Estimates, from a fitted model

For each compound: ML-estimated refractive index; ML-estimated bandgap [electron volts]; ML-estimated shear modulus G [GPa]; ML-estimated highest phonon frequency ω_max [cm^-1]
Sr6Ba2GeP2As4 is 3.14 1.11 23.5 280
(PH4)2PdCl4 is 1.75 3.37 5.6 2500
holmium sesquiselenide is 2.73 2.01 29.1 210
gold(III) iodide is 2.76 1.00 6.9 180
Er0.2Zr0.8S1.893 is 2.94 1.64 27.9 370
TbSmS3 is 2.77 2.16 37.9 330
RbV2Cu5BrO10 is 2.18 1.56 28.5 880
EuBa(SiO3)2 is 1.72 3.00 44.0 990